{"formula": "Mn6Co2Si", "sg": "P1", "xc": "ML-r²SCAN", "plasma frequency [eV]": 1.57}
{"formula": "Al1 B12 Hf2 Li1 Mg2", "sg": "Pmm2", "xc": "ML-r²SCAN", "energy of formation [eV per atom]": -0.48}